Machine-learning estimates, not calculations

{"formula": "Mg(0001) on ε-TaN-structured TaN(10−11)", "xc": "ML-r2SCAN+rVV10", "remark": "this method has passed no lab check, and failed one on pairs that react", "reversible work per unit area to separate the interface into two free surfaces [J m⁻²]": 2.1}
{"formula": "Fd-3m TiW(110) [bcc (110)] on Imm2 Cu2SnTe3(121)", "xc": "ML-r2SCAN+rVV10", "work per unit area to separate the interface into two free surfaces [J m⁻²]": 2.6}
{"formula": "MoGe2(001) on SnF3(111)", "xc": "ML-r2SCAN+rVV10", "remark": "this method failed a lab check: work of separation", "work per unit area to separate the interface into two free surfaces [J m⁻²]": 1.4}
{"formula": "ZrRu(110) on InGaO3(10-12)", "xc": "ML-r2SCAN+rVV10", "remark": "this method failed a lab check: work of separation", "work per unit area to separate the interface into two free surfaces [J m⁻²]": 3.3}
{"formula": "P4/mmm MnGa(001) on R-3m RbDyS2(10-11)", "xc": "ML-r2SCAN+rVV10", "remark": "this method failed a lab check: work of separation", "work per unit area to separate the interface into two free surfaces [J m⁻²]": 1.2}
{"formula": "NdSe2(100) on PtAs2(100)", "xc": "ML-r2SCAN+rVV10", "work per unit area to separate the interface into two free surfaces [J m⁻²]": 1}
{"formula": "MgGeAs2(001) on rhombohedral GeTe(11-20)", "xc": "ML-r2SCAN+rVV10", "work per unit area to separate the interface into two free surfaces [J m⁻²]": 0.9}
{"formula": "VP(10-10) on ZrRh3(100)", "xc": "ML-r2SCAN+rVV10", "work per unit area to separate the interface into two free surfaces [J m⁻²]": 4.3}
{"formula": "Sn(100) on Pt6Si5(001)", "xc": "ML-r2SCAN+rVV10", "work per unit area to separate the interface into two free surfaces [J m⁻²]": 2.1}
{"formula": "BaZnF4(010) on Bi2Te3(0001)", "xc": "ML-r2SCAN+rVV10", "work per unit area to separate the interface into two free surfaces [J m⁻²]": 0.2}
{"formula": "Ni3Sn4(20-1) on Al(110)", "xc": "ML-r2SCAN+rVV10", "work per unit area to separate the interface into two free surfaces [J m⁻²]": 2.2}
{"formula": "Mo5Si3(110) on Zn(0001)", "xc": "ML-r2SCAN+rVV10", "work per unit area to separate the interface into two free surfaces [J m⁻²]": 2.8}
{"formula": "Im-3m Cr(110) on Pa-3 PdAs2(110)", "xc": "ML-r2SCAN+rVV10", "work per unit area to separate the interface into two free surfaces [J m⁻²]": 3}
{"formula": "P4/nmm HfSiS(001) on I4/mcm Nb5Si3(110)", "xc": "ML-r2SCAN+rVV10", "work per unit area to separate the interface into two free surfaces [J m⁻²]": 2.2}
{"formula": "P63/mmc CuS(0001) on P-3m1 NiTe2(0001)", "xc": "ML-r2SCAN+rVV10", "work per unit area to separate the interface into two free surfaces [J m⁻²]": 1}
{"formula": "Ni3Si(100) on BaH2(001)", "xc": "ML-r2SCAN+rVV10", "remark": "this method failed a lab check: work of separation", "work per unit area to separate the interface into two free surfaces [J m⁻²]": 2}
{"formula": "Ni3Sn4(20-1) on Cu(100)", "xc": "ML-r2SCAN+rVV10", "work per unit area to separate the interface into two free surfaces [J m⁻²]": 2.5}
{"formula": "Sr2GeSe4(010) on CuGaTe2(110)", "xc": "ML-r2SCAN+rVV10", "work per unit area to separate the interface into two free surfaces [J m⁻²]": 0.6}
{"formula": "RhSi(111) on BeS(111)B", "xc": "ML-r2SCAN+rVV10", "remark": "this method failed a lab check: work of separation", "work per unit area to separate the interface into two free surfaces [J m⁻²]": 2}
{"formula": "Cmcm ZrSi2(001) on Cmc21 Al4CO4(010)", "xc": "ML-r2SCAN+rVV10", "remark": "this method failed a lab check: work of separation", "work per unit area to separate the interface into two free surfaces [J m⁻²]": 1}
{"formula": "Au(111) on Mg4Ta2O9(0001)", "xc": "ML-r2SCAN+rVV10", "remark": "this method failed a lab check: work of separation", "work per unit area to separate the interface into two free surfaces [J m⁻²]": 0.9}
{"formula": "Ir3Ge7(100) on SrS(100)", "xc": "ML-r2SCAN+rVV10", "remark": "this method failed a lab check: work of separation", "work per unit area to separate the interface into two free surfaces [J m⁻²]": 0.9}
{"formula": "P6/mmm SrAg5(0001) on P4132 Mo3Al2C(100)", "xc": "ML-r2SCAN+rVV10", "work per unit area to separate the interface into two free surfaces [J m⁻²]": 2.4}
{"formula": "CaCl2(110) on PbF2(110)", "xc": "ML-r2SCAN+rVV10", "work per unit area to separate the interface into two free surfaces [J m⁻²]": 0.5}
{"formula": "BaNiO3(11-20) on K2SnCl6(100)", "xc": "ML-r2SCAN+rVV10", "work per unit area to separate the interface into two free surfaces [J m⁻²]": 0.6}
{"formula": "SrNbO3(100) on CoGe2(201)", "xc": "ML-r2SCAN+rVV10", "work per unit area to separate the interface into two free surfaces [J m⁻²]": 2.2}
{"formula": "Zr5Te6(10-10) on SrZn2P2(0001)", "xc": "ML-r2SCAN+rVV10", "remark": "this method failed a lab check: work of separation", "work per unit area to separate the interface into two free surfaces [J m⁻²]": 0.6}
{"formula": "Mo3Al2C(100) on Ba2ZrO4(001)", "xc": "ML-r2SCAN+rVV10", "remark": "this method failed a lab check: work of separation", "work per unit area to separate the interface into two free surfaces [J m⁻²]": 1.5}
{"formula": "Fd-3m LaRh2(111) on I4/mmm Sr2ZnN2(001)", "xc": "ML-r2SCAN+rVV10", "remark": "this method failed a lab check: work of separation", "work per unit area to separate the interface into two free surfaces [J m⁻²]": 1.5}
{"formula": "Cu3Al(100) on BaAu2O4(110)", "xc": "ML-r2SCAN+rVV10", "remark": "this method failed a lab check: work of separation", "work per unit area to separate the interface into two free surfaces [J m⁻²]": 3.1}
{"formula": "Fm-3m Pt(110) on I4/mcm CoSn2(100)", "xc": "ML-r2SCAN+rVV10", "work per unit area to separate the interface into two free surfaces [J m⁻²]": 3.5}
{"formula": "V3Sb(110) on NbGe2(10-10)", "xc": "ML-r2SCAN+rVV10", "work per unit area to separate the interface into two free surfaces [J m⁻²]": 5.1}